Estimates for ideal, clean interfaces

CeO$_{2}$(110) on BaAu$_{2}$O$_{4}$(112) was studied in ML-estimated r²SCAN+rVV10, where its separation work equals 1.7 J/m². R-3m RbDyS2(10-14) on Pnma NaMgF3(010) was studied in ML-estimated r²SCAN+rVV10, where its separation work equals 0.68 J/m². Within ML-estimated r²SCAN+rVV10, Ag(110) on Pd$_{3}$B(001) is found to have a separation work of 2.25 J/m². Within ML-estimated r²SCAN+rVV10, ThSe(100) on PbZrO$_{3}$(001) (remark: this method failed a lab check: work of separation) is found to have a separation work of 1.79 J/m². Fd-3m LaRh2(111) on Pnnm RuAs2(010) was studied in ML-estimated r²SCAN+rVV10 (remark: this method failed a lab check: work of separation), where its separation work equals 2.5 J/m². Within ML-estimated r²SCAN+rVV10, bcc W(110) on Ru$_{5}$Si$_{3}$(100) is found to have a separation work of 5.43 J/m². a Ce(001)/anti-rutile-type Ti$_{2}$N(101) stack was studied in ML-estimated r²SCAN+rVV10 (remark: this method has passed no lab check, and failed one on pairs that react), where its ideal work of separation (W$_{sep}$) equals 2.8 J/m². Within ML-estimated r²SCAN+rVV10, YbSi$_{2}$(11$\bar{2}$0) on RbSmO$_{2}$(0001) (remark: this method failed a lab check: work of separation) is found to have a separation work of 0.33 J/m². Within ML-estimated r²SCAN+rVV10, P63/mcm Zr5Si3(10-10) on Pm-3m MgAg(100) is found to have a separation work of 2.81 J/m². MoSi$_{2}$(110) on Ni$_{3}$S$_{2}$(01$\bar{1}$2) was studied in ML-estimated r²SCAN+rVV10, where its separation work equals 3.23 J/m². P6/mmm YbSi2(11-21) on R-3m Ba3As2O8(01-15) was studied in ML-estimated r²SCAN+rVV10 (remark: this method failed a lab check: work of separation), where its separation work equals 1.07 J/m². a Be(0001)/O-terminated delafossite-type PtCoO$_{2}$(0001) stack was studied in ML-estimated r²SCAN+rVV10 (remark: this method has passed no lab check, and failed one on pairs that react), where its ideal work of separation (W$_{sep}$) equals 3.94 J/m². TmAu(110) on AlPO$_{4}$(10$\bar{1}$0) was studied in ML-estimated r²SCAN+rVV10 (remark: this method failed a lab check: work of separation), where its separation work equals 1.68 J/m². Ta(111) on Sr(10$\bar{1}$1) was studied in ML-estimated r²SCAN+rVV10, where its separation work equals 2.03 J/m². an Al(111)/Ca-terminated orthorhombic perovskite-type CaTiO$_{3}$(010) stack was studied in ML-estimated r²SCAN+rVV10 (remark: this method failed a lab check: a work of adhesion's change between two substrates), where its ideal work of separation (W$_{sep}$) equals 1.12 J/m². GaAs(110) on SrCl$_{2}$(110) was studied in ML-estimated r²SCAN+rVV10, where its separation work equals 0.35 J/m². TiTe$_{2}$(0001) on TaS$_{2}$(0001) was studied in ML-estimated r²SCAN+rVV10, where its separation work equals 0.34 J/m². Within ML-estimated r²SCAN+rVV10, Ca(110) on Ge$_{2}$ON$_{2}$(110) (remark: this method failed a lab check: work of separation) is found to have a separation work of 3.38 J/m². P4/mmm PdHg(110) on P6/mmm MgB2(10-10) was studied in ML-estimated r²SCAN+rVV10, where its separation work equals 2.32 J/m². RbTmS$_{2}$(0001) on GdNbO$_{4}$(010) was studied in ML-estimated r²SCAN+rVV10, where its separation work equals 0.3 J/m². V(110) on LiZnP(110) was studied in ML-estimated r²SCAN+rVV10 (remark: this method failed a lab check: work of separation), where its separation work equals 3.11 J/m². Im-3m Li(110) on Pm-3m Sr3SnO(100) was studied in ML-estimated r²SCAN+rVV10, where its separation work equals 1.18 J/m². Within ML-estimated r²SCAN+rVV10, BaPdS$_{2}$(010) on LaSF(001) is found to have a separation work of 0.42 J/m². Within ML-estimated r²SCAN+rVV10, Mg$_{2}$Sn(110) on trigonal La$_{2}$O$_{3}$(0001) is found to have a separation work of 0.97 J/m².